Neural-network predictions (not calculations):

La3NiAcS7 in P-1, at 300 K; ML-DFT-r2SCAN; isotopically pure lattice thermal conductivity: 1.21 W/(m K)